Estimates for ideal, clean interfaces

crystal; theory; remark; work of separation W_sep [J/m²]
RuAl(110) on Ga2O3(100) (β-gallia structure); ML-estimated r²SCAN+rVV10; this method failed a lab check: a work of adhesion's change between two substrates; 1.15
L10 NbIr(110) deposited on monoclinic strontium dialuminate (110); ML-estimated r²SCAN+rVV10; this method failed a lab check: work of separation; 2.57